Properties predicted by machine learning for possibly hypothetical materials (not simulated directly).

| Crystal | Space group | Case | Method | Lattice contribution to the thermal conductivity at 300 K (directional average, single isotope per element, r2SCAN + BTE) [W/m-K] |
|---|---|---|---|---|
| Bi4CuSiSb7Se11 | R3 | temperature: 300 | ML-r²SCAN+rVV10 | 0.44 |